Surrogate-model predictions

monoclinic HfO2 (P21/c), interstitial O in the first coordination shell of an interstitial Mn atom by estimated HSE06 (remark: shallow levels aren't counted) → ε(+3/+2) above the valence band maximum 1.59 eV
diamond, nearest-neighbour configuration of a single Cu interstitial and interstitial Cu by ML-estimated HSE06 (remark: shallow levels aren't counted) → (+1/0) level measured from the valence band maximum 2.27 eV
zinc-blende InP (F-43m), one F atom in an interstitial position paired with the Nb-on-In substitution at nearest-neighbour distance by ML-HSE06 (remark: shallow levels aren't counted) → transition level above valence band (+1/0) 1.06 eV
alpha-quartz SiO2 (P3221), nearest-neighbour pair of interstitial Na and the Si_i defect by estimated HSE06 (remark: shallow levels aren't counted) → thermodynamic +3/+1 level above the valence band 3.28 eV
wurtzite GaN, nearest-neighbour pair of substitutional Nb on the Ga site and one Ca atom in place of a host Ga atom by ML-HSE06 (remark: shallow levels aren't counted) → location of ε(+1/0) above the valence band edge 2.61 eV
α-Al2O3 (R-3c), S_O substitution paired with Te replacing an O atom by ML-estimated HSE06 (remark: shallow levels aren't counted) → thermodynamic +4/+3 level above the valence band 0.99 eV
2H-MoS2 (P63/mmc), one Na atom in an interstitial position in the first coordination shell of Cl substituting for S by ML-estimated HSE06 (remark: shallow levels aren't counted) → thermodynamic +1/0 level above the valence band 1.32 eV
4H-SiC, Ge on the Si site next to a Se atom occupying a C site by ML-predicted HSE06 (remark: shallow levels aren't counted) → location of ε(+2/+1) above the valence band edge 2.48 eV
monoclinic ZrO2 (P21/c), 1NN complex of interstitial Na with Ba substituting for Zr by ML-HSE06 (remark: shallow levels aren't counted) → position of the +1/-1 level above the VBM 1.45 eV
crystalline InGaZnO4, with Ga and Zn ordered in rows, vacancy of O next to interstitial Ga by estimated HSE06 (remark: shallow levels aren't counted) → thermodynamic charge transition level (+2/+1) from the valence band 2.56 eV
zircon (ZrSiO4), one F atom in place of a host O atom with Lu occupying one Si site as its nearest neighbour by estimated HSE06 (remark: shallow levels aren't counted) → ε(+1/0) referenced to the valence band edge 0.71 eV
β-Si3N4, Li_Si-Zr_Si pair by ML-estimated HSE06 (remark: shallow levels aren't counted) → transition level above valence band (-2/-3) 2.52 eV
wurtzite ZnO (P63mc), complex of Te in place of one O atom and a vacancy on the Zn site by surrogate HSE06 (remark: shallow levels aren't counted) → energy of the -1/-2 transition above the valence band top 2.02 eV
rhombohedral LaAlO3 (R-3c), complex of Cl replacing an O atom and a Na_La substitution by estimated HSE06 (remark: shallow levels aren't counted) → location of ε(0/-1) above the valence band edge 0.53 eV
C-type Sc2O3, silicon in place of one scandium atom next to a beryllium atom at an interstitial site by ML-estimated HSE06 (remark: shallow levels aren't counted) → +3/+1 charge-state transition energy above the VBM 3.97 eV
In0.5Ga0.5As, with In and Ga in alternate (001) planes (the real alloy is mostly random), H at an interstitial site and Te at a site normally held by As side by side by ML-HSE06 (remark: shallow levels aren't counted) → transition level above valence band (+2/0) 0.54 eV